Values estimated by a neural network for known or invented materials.

| crystal | space group | system | method | result |
|---|---|---|---|---|
| O₆Sn₂Zr | P2₁/c, monoclinic | (3 1 1̄) slab | ML-DFT (r2SCAN) | ionization energy 7.33 eV |
| C₃Sc₂Tb₂ | I2₁3, cubic | - | ML-DFT (r2SCAN) | formation energy -0.47 eV/atom |
| Mn9H14N3O10S3Er | P-1 | - | ML-r²SCAN+rVV10 | hole mass 10.7 m_e |
| vanadium dioxide fluoride | P2₁/m, monoclinic | - | ML-GW (G0W0 from r²SCAN) | predicted band gap 3.83 eV |